Estimated by a model fitted to DFT

We ran estimated r²SCAN+rVV10 on Fm3̄m LiBr(100) with a Fm3̄m K₂Pt(111) overlayer and found that its work of separation is 0.21 J/m².
We ran estimated r²SCAN+rVV10 on P2/c InNbO₄(110) with a R3̄m B₆As(101̄1) overlayer and found that its work of separation is 2.29 J/m².
We ran estimated r²SCAN+rVV10 on F-43m ScAuSn(100) on Fm-3m Mg2Si(110) and found that its work of separation is 1.62 J/m².
When Ni(111)/orthorhombic perovskite-structured YAlO₃(001) is calculated with estimated r²SCAN+rVV10 (remark: this method failed a lab check: a work of adhesion's change between two substrates), the work of separation is 1.63 J/m².
We ran estimated r²SCAN+rVV10 on Fm3̄m Al(111) with a P6/mmm AlB₂(101̄1) overlayer and found that its work of separation is 1.81 J/m².
When Im3̄m W(110) with a P6₃/mmc Tb(101̄0) overlayer is calculated with estimated r²SCAN+rVV10, the work of separation is 3.59 J/m².
We ran estimated r²SCAN+rVV10 on I41md NbP(001) on Pnma Ni3B(001) and found that its work of separation is 4.64 J/m².
When C2/c BiVO₄(010) with an I4/mmm Mn₃Ga(001) overlayer is calculated with estimated r²SCAN+rVV10 (remark: this method failed a lab check: work of separation), the work of separation is 2.19 J/m².
We ran estimated r²SCAN+rVV10 on P3̄m1 CaMg₂Bi₂(0001) with a R3̄m Sb₂Te₃(0001) overlayer and found that its work of separation is 0.41 J/m².
When I4/mmm Pa(101) on I-42m Ag2BaGeS4(110) is calculated with estimated r²SCAN+rVV10 (remark: this method failed a lab check: work of separation), the work of separation is 2.75 J/m².
When P-3m1 Ag2F(10-10) on Pm-3m BaSnO3(110) is calculated with estimated r²SCAN+rVV10 (remark: this method failed a lab check: work of separation), the work of separation is 1.74 J/m².
We ran estimated r²SCAN+rVV10 on P4₃2₁2 ZnP₂(001) with a P6/mmm HfB₂(112̄0) overlayer (remark: this method failed a lab check: work of separation) and found that its work of separation is 1.97 J/m².
We ran estimated r²SCAN+rVV10 on I4/mmm WSi₂(001) with a Pm3̄m NdHg(111) overlayer and found that its work of separation is 2.55 J/m².
We ran estimated r²SCAN+rVV10 on Ru(0001)/TiSi₂(010) (C49 type) (remark: this method has passed no lab check, and failed one on pairs that react) and found that its work of separation is 4.76 J/m².
We ran estimated r²SCAN+rVV10 on P4̄m2 AlInAs₂(112) [zincblende (110)] with a P6₃/mcm Zr₅Al₃C(101̄1) overlayer (remark: this method failed a lab check: work of separation) and found that its work of separation is 2.05 J/m².
When P6/mmm LaCu2(10-11) on Pnma PdSi(111) is calculated with estimated r²SCAN+rVV10, the work of separation is 2.74 J/m².
When R3̄ MnTiO₃(011̄2) with a Fd3̄m LaRu₂(110) overlayer is calculated with estimated r²SCAN+rVV10 (remark: this method failed a lab check: work of separation), the work of separation is 2.12 J/m².
We ran estimated r²SCAN+rVV10 on Fm3̄m Ir(100) with a P6₃/mmc Ti₂InN(0001) overlayer and found that its work of separation is 7.04 J/m².
When Fm3̄m HfO₂(111) with a Cmc2₁ Al₄CO₄(110) overlayer is calculated with estimated r²SCAN+rVV10, the work of separation is 1.33 J/m².
We ran estimated r²SCAN+rVV10 on I4/mcm Co₂B(101) with a P6₃/mmc PtSn(101̄1) overlayer and found that its work of separation is 3.15 J/m².
When Fm3̄m Cu(110) with an Im3̄m V(110) overlayer is calculated with estimated r²SCAN+rVV10, the work of separation is 4.09 J/m².
We ran estimated r²SCAN+rVV10 on Pnma Cr₃C(010) with a Fm3̄m HfB₁₂(111) overlayer and found that its work of separation is 6.93 J/m².
We ran estimated r²SCAN+rVV10 on Pnma GdAlO₃(100) with an Im3̄m Fe(100) overlayer (remark: this method failed a lab check: work of separation) and found that its work of separation is 1.74 J/m².
When C2/c SnNb2O6(100) on Immm RbO(011) is calculated with estimated r²SCAN+rVV10, the work of separation is 0.47 J/m².
When Fm3̄m Li₂S(110) with a Pm3̄m BaZrO₃(110) overlayer is calculated with estimated r²SCAN+rVV10, the work of separation is 1.23 J/m².
When I4/mcm Hf₂Si(101) with a Fm3̄m LaSe(100) overlayer is calculated with estimated r²SCAN+rVV10, the work of separation is 1.81 J/m².
When P4/nmm BiOCl(001) with a Pm3̄m PrHg(100) overlayer is calculated with estimated r²SCAN+rVV10 (remark: this method failed a lab check: work of separation), the work of separation is 1.4 J/m².
We ran estimated r²SCAN+rVV10 on Cmcm AgCuS(010) with a Pm3̄m ScRh₃(100) overlayer (remark: this method failed a lab check: work of separation) and found that its work of separation is 3.05 J/m².
We ran estimated r²SCAN+rVV10 on Fm-3m Pt(100) on P63/mmc WSe2(0001) (remark: this method failed a lab check: work of separation) and found that its work of separation is 1.37 J/m².
We ran estimated r²SCAN+rVV10 on Cmcm ZrSi₂(001) with a P6₃/mmc Nd(0001) overlayer and found that its work of separation is 2.64 J/m².
When Fm3̄m Al(110) with an I4/mmm Gd₂BiO₂(101) overlayer is calculated with estimated r²SCAN+rVV10, the work of separation is 1.21 J/m².
When Pm3̄m NiAl(110) with a Fm3̄m Ca(110) overlayer is calculated with estimated r²SCAN+rVV10, the work of separation is 1.8 J/m².